# A fitted model's guesses for real and hypothetical materials (not calculations)

Compound & Symmetry & Method & Electron density of states mass [m_e] \\
\hline
Rb2TeCl2F4 & I4/mmm & ML-r2SCAN+rVV10 & 3 \\
Ce$_2$Hf$_2$O$_5$S$_2$ & I4/mmm, #139 & ML-r2SCAN & 0.9 \\